Estimates for ideal, clean interfaces

tetragonal AgGaSe2 (101) on rhombohedral GaGeTe (0001); surrogate r2SCAN+rVV10; work of separation: 0.22 J/m²
R-3m RbSmS2(0001) on R3m Sb2TeSe2(0001); surrogate r2SCAN+rVV10; work of separation: 0.27 J/m²
P-3m1 SrMg2As2(0001) on R-3m LaCuO2(11-20); surrogate r2SCAN+rVV10; work of separation: 0.91 J/m²
cubic PrMg2 (110) on tetragonal InGaSb2 (112) [zincblende (110)]; surrogate r2SCAN+rVV10 (remark: this method failed a lab check: work of separation); work of separation: 1.96 J/m²
hexagonal HfB2 (0001) on tetragonal Cr5B3 (101); surrogate r2SCAN+rVV10; work of separation: 5.84 J/m²
tetragonal Ni3P (110) on cubic LuNiSb (110); surrogate r2SCAN+rVV10 (remark: this method failed a lab check: work of separation); work of separation: 2.4 J/m²
cubic Ta (110) on cubic LaPd3 (111); surrogate r2SCAN+rVV10; work of separation: 3.54 J/m²
tetragonal MnIr (110) on cubic GaAs (110); surrogate r2SCAN+rVV10 (remark: this method failed a lab check: work of separation); work of separation: 2.61 J/m²
monoclinic Ni3Sn4 (100) on cubic VRh3 (100); surrogate r2SCAN+rVV10; work of separation: 3.62 J/m²
Fm-3m Ir2P(100) on R-3m KDyS2(10-11); surrogate r2SCAN+rVV10 (remark: this method failed a lab check: work of separation); work of separation: 1.4 J/m²
monoclinic NbTe2 (10-1) on cubic YbIn (100); surrogate r2SCAN+rVV10; work of separation: 1.56 J/m²
tetragonal TiAl3 (001) on monoclinic GdTaO4 (001); surrogate r2SCAN+rVV10 (remark: this method failed a lab check: work of separation); work of separation: 1.87 J/m²
calcium hexaboride-type LaB6 (111) with a Rh (111) overlayer; surrogate r2SCAN+rVV10 (remark: this method has passed no lab check, and failed one on pairs that react); work of separation: 3.4 J/m²
P63mc BeO(0001)A on I4/mmm Sr3Ti2O7(001); surrogate r2SCAN+rVV10; work of separation: 1.2 J/m²
hexagonal WC (10-11) on orthorhombic Ru2Si (001); surrogate r2SCAN+rVV10; work of separation: 4.54 J/m²
I4/mmm Ba2ZrO4(001) on Pm-3m Ca3PN(100); surrogate r2SCAN+rVV10; work of separation: 0.91 J/m²